Machine-learned estimates follow: all values approximate what the named method would give, and none is a calculation or measurement. Some random noise has been added.

At the ML-predicted HSE06 level, the Eb for neutral pair from neutral constituents (positive if bound) for the F–C complex (FO–CO) in cuprite (cuprous oxide) is 2.4 eV.
[ML-predicted r2SCAN] The film-substrate work of separation (including relaxation, with the impurity remaining on the surface where it is more stable) for chromium(110) deposited over carbon at a dose of 4.8e14 cm^-2 on tantalum carbide (110) (remark: not checked against measurements) is 4.5 J/m^2.
The predicted bulk-to-interface transfer energy (dopant energy at the best interface site minus that in the semiconductor) for a single manganese interstitial sitting between the Sc₅Si₃ film and the germanium(100) surface (remark: an idealized interface), using ML-predicted r2SCAN, is -2.87 eV.
As for a complex of oxygen in an interstitial position and aluminum in an interstitial position (O<sub>i</sub>–Al<sub>i</sub>) in zinc-blende BN, the binding energy (neutral pair from neutral constituents, energy cost of separating the pair) with ML-predicted HSE06 comes out at 3.9 eV.
System: the phosphorus-on-Ge substitution at an interface site in the Ti₃Au/germanium(110) stack (remark: an idealized interface); functional: ML-predicted r2SCAN; interfacial segregation energy: -2.0 eV.
Within ML-predicted r²SCAN+rVV10, the interfacial work of separation for the indium(101)/rock salt-type tantalum nitride (110) stack with 1.4e15 atoms/cm² of chlorine between the layers (remark: this method has passed no lab check, and failed one on pairs that react) comes to about 2.0 J/m^2.
Modelling an interstitial platinum atom at the interface that silicon(100) forms with a-Sn₀.₆Zn₀.₄O₁.₆ (remark: an idealized interface; a learned potential made the glass) with ML-predicted r2SCAN, one finds that the dopant segregation energy is about -2.1 eV.
Next is a tantalum–platinum defect pair (Ta_i–Pt_i) in alpha-Al2O3, where ML-predicted HSE06 puts the binding energy of the complex for neutral pair from neutral constituents (positive = bound) at 3.12 eV.
In ML-predicted HSE06, the pair binding energy (neutral defects, isolated defects minus complex) associated with a pair made of a bismuth substitutional and platinum in an interstitial position (Bi(Ge)–Pt(i)) in Ge is 0.30 eV.
The stepwise interstitial binding energy that ML-predicted HSE06 assigns to interstitial carbon attached to a single P4V defect in α-germanium (remark: all defects neutral) is 1.3 eV.
Our ML-predicted HSE06 estimate of the interstitial detachment energy (cost of moving the added interstitial far from the cluster, all species neutral) for the defect in diamond-cubic Ge made by adding iron at an interstitial site to a complex of one vacancy and two Ga on adjoining lattice sites is 2.9 eV.
